ML-r2SCAN+rVV10 with HSE06 band edges predicts that monolayer HfS₂ in contact with CoSi₂(111) (remark: this method failed a lab check) has an electron barrier height of 0.37 eV.
ML-r2SCAN+rVV10 with HSE06 band edges predicts that monolayer PtS₂ in contact with HfN(100) (remark: this method failed a lab check) has an electron barrier height of 1.04 eV.
ML-r2SCAN+rVV10 with HSE06 band edges gives monolayer ZrSe₂ in contact with TaSe₂ (remark: this method failed a lab check) an electron barrier height of 0.64 eV.
ML-r2SCAN+rVV10 with HSE06 band edges predicts that monolayer PtS₂ in contact with As(0001) (remark: this method failed a lab check) has an electron barrier height of 0.43 eV.
ML-r2SCAN+rVV10 with HSE06 band edges gives monolayer MoTe₂ in contact with Au(100) (remark: this method failed a lab check) an electron barrier height of 0.65 eV.
ML-r2SCAN+rVV10 with HSE06 band edges gives monolayer BiOCl in contact with Au(110) (remark: this method failed a lab check) an electron barrier height of -0.09 eV.
ML-r2SCAN+rVV10 with HSE06 band edges gives monolayer α-In₂Se₃ (octahedral In down) in contact with HfSiS (remark: this method failed a lab check) an electron barrier height of -0.21 eV.
ML-r2SCAN+rVV10 with HSE06 band edges predicts that monolayer GeS in contact with Pt₃Sn(111) (remark: this method failed a lab check) has an electron barrier height of 1.18 eV.
ML-r2SCAN+rVV10 with HSE06 band edges gives monolayer WSe₂ in contact with Au(111) (remark: this method failed a lab check) an electron barrier height of 0.93 eV.
ML-r2SCAN+rVV10 with HSE06 band edges gives monolayer WSSe (S side down) on Os(0001) (remark: this method failed a lab check) an electron barrier height of 0.65 eV.
ML-r2SCAN+rVV10 with HSE06 band edges predicts that monolayer PbI₂ in contact with RhTe₂ (remark: this method failed a lab check) has an electron barrier height of 0.78 eV.
ML-r2SCAN+rVV10 with HSE06 band edges gives monolayer BiOCl in contact with PtTe (remark: this method failed a lab check) an electron barrier height of 0.15 eV.
ML-r2SCAN+rVV10 with HSE06 band edges predicts that monolayer BiOCl in contact with graphite (remark: this method failed a lab check) has an electron barrier height of -0.01 eV.
ML-r2SCAN+rVV10 with HSE06 band edges predicts that monolayer SnSe2 on 1T-TaSe2 (remark: this method failed a lab check) has an electron barrier height of 0.21 eV.
ML-r2SCAN+rVV10 with HSE06 band edges gives monolayer ZrS3 on NiTe2 (remark: this method failed a lab check) an electron barrier height of 0.19 eV.
ML-r2SCAN+rVV10 with HSE06 band edges predicts that monolayer BiOCl on VTe2 (remark: this method failed a lab check) has an electron barrier height of 0.18 eV.
ML-r2SCAN+rVV10 with HSE06 band edges predicts that monolayer MoS₂ in contact with Pt(111) (remark: this method failed a lab check) has an electron barrier height of 0.88 eV.
ML-r2SCAN+rVV10 with HSE06 band edges gives monolayer WS₂ in contact with Mo(110) (remark: this method failed a lab check) an electron barrier height of 0.75 eV.
ML-r2SCAN+rVV10 with HSE06 band edges predicts that monolayer PtTe2 on NbN(100) (remark: this method failed a lab check) has an electron barrier height of 0.58 eV.
ML-r2SCAN+rVV10 with HSE06 band edges gives monolayer MoSe₂ in contact with Ti(0001) (remark: this method failed a lab check) an electron barrier height of 0.78 eV.
ML-r2SCAN+rVV10 with HSE06 band edges predicts that monolayer MoSSe (Se side down) in contact with TiS₂ (remark: this method failed a lab check) has an electron barrier height of 1.81 eV.
ML-r2SCAN+rVV10 with HSE06 band edges gives monolayer h-BN in contact with Pd(100) (remark: this method failed a lab check) an electron barrier height of 2.88 eV.
ML-r2SCAN+rVV10 with HSE06 band edges predicts that monolayer ZrSe₂ in contact with HfTe₂ (remark: this method failed a lab check) has an electron barrier height of 0.23 eV.
ML-r2SCAN+rVV10 with HSE06 band edges predicts that monolayer α-In2Se3 (tetrahedral In down) on ZrTe2 (remark: this method failed a lab check) has an electron barrier height of 1.02 eV.